Neural-network predictions (not calculations).

Crystal & Symmetry & Case & Method & Remark & Result \\
\hline
Tl$_{3}$Rh/Al$_{2}$O$_{3}$ & - & - & ML-r2SCAN meta-GGA & a learned potential made the glass & work of separation W$_{sep}$ without relaxation 0.29 J m⁻² \\
NaLiPbF6 & P-31c & - & ML-r2SCAN meta-GGA & - & bulk modulus B 34.6 GPa \\
Sr2PtO4 & I41/acd & - & ML-r2SCAN meta-GGA & - & electron effective mass m* 1.24 m₀ \\
Zr/O-terminated diamond(111) & - & - & ML-r2SCAN meta-GGA & - & interfacial energy -6.70 J m⁻² \\
monolayer PtSe$_{2}$/Co(0001) & - & - & ML-r2SCAN+rVV10 & - & ideal work of separation (unrelaxed) 1.48 J m⁻² \\
Rb11LiMn4O16 & I-42m & - & ML-r2SCAN+U & - & formation energy -1.76 eV/atom \\
Ag2BeSnS4 & I-42m & (102) surface, from the bulk band edges & ML-r2SCAN+rVV10 & - & ionization energy 5.85 eV \\
HfV2O7 & Pa-3 & C on O's site & ML-r2SCAN with HSE06 band edges & further charges may be stable & ε(0/1+) − E$_{v}$ 3.22 eV \\
I$_{3}$Sc & P$\bar{3}$m1 & - & ML-PBEsol+U & - & total (electronic + ionic) dielectric constant 8.3 \\
Mg$_{2}$O$_{8}$Ti$_{3}$ & P6$_{3}$mc & Si substituting for Ti ($\mathrm{Si_{Ti}}$) & an ML model of the study of a defect (r2SCAN, against HSE06's band edges) & further charges may be stable & defect formation energy (DFE) with E$_{F}$ at the center of the band gap, under defect-favoring growth conditions 0.47 eV \\
Mg$_{3}$O$_{4}$Zn & Cm & (0 1 0)-oriented surface & ML-r2SCAN meta-GGA & - & ionization energy 5.70 eV \\
Cu$_{24}$Pd$_{3}$Rh$_{3}$Si$_{8}$ & Pmm2 & - & ML-r2SCAN, quasi-harmonic to first order & - & r2SCAN-calculated average linear thermal expansivity at T = 300 K 14.3 ppm/K \\
(SiO$_{2}$)$_{0.796}$(La$_{2}$O$_{3}$)$_{0.075}$(MgO)$_{0.075}$(TiO$_{2}$)$_{0.054}$ glass & - & - & ML-r2SCAN meta-GGA & a learned potential made the glass & estimated band gap E$_{g}$ including band-tail states 3.64 eV \\
Ac4Hf7ScN12 & P63/mmc & - & ML-r2SCAN meta-GGA & - & formation energy -1.76 eV/atom \\
(Al$_{2}$O$_{3}$)$_{0.6}$(PbO)$_{0.4}$ glass & - & - & ML-r2SCAN+rVV10 & a learned potential made the glass & per-atom formation energy -2.79 eV/atom \\
NaO$_{8}$P$_{2}$Sb & P$\bar{3}$ & neutral P monovacancy ($\mathrm{V_{P}}$), P-rich & ML-r2SCAN meta-GGA & - & formation energy 11.75 eV \\
As$_{2}$Mg$_{2}$O$_{7}$ & P2$_{1}$/c & - & ML-r2SCAN meta-GGA & - & ion-clamped dielectric constant (r²SCAN) 2.96 \\
In7S10 & R32 & - & ML-r2SCAN meta-GGA & - & formation energy -0.70 eV/atom \\
Cs$_{2}$H$_{6}$O$_{6}$Pb & R$\bar{3}$ & - & ML-r2SCAN+rVV10, quasi-harmonic to first order & - & r2SCAN-calculated average linear thermal expansivity at T = 300 K 26.7 ppm/K \\
P63/mmc Cd(0001) on R-3 Tb4Ti3O12(0001) & - & - & ML-r2SCAN+rVV10 with HSE06 band edges & this method failed a lab check; 4f levels left out & Schottky barrier height for electrons 0.84 eV \\
Ac$_{3}$Si$_{2}$ & P4/mbm & vacancy-mediated Ac self-diffusion, path: the easiest & ML-r2SCAN on a learned potential's paths & - & E$_{m}$ 0.79 eV \\
Pd3InC2 & I4/mmm & - & ML-r2SCAN meta-GGA & - & formation energy -0.01 eV/atom \\
Ca2SnTiN4 & Pmn21 & - & ML-r2SCAN meta-GGA & - & electron effective mass m* 0.49 m₀ \\
BeBr$_{6}$PbRb$_{2}$ & R$\bar{3}$ & - & ML-HSE06 hybrid DFT & - & estimated band gap 4.19 eV \\